## tetragonal Pd₅In₂Si (space group I4/mcm, no. 140)
ML-DFT-r2SCAN results
plasma frequency: 4.63 eV

## orthorhombic Ba₃Pd₃In (space group Cmcm, no. 63)
ML-DFT-r2SCAN results
plasma frequency: 2.40 eV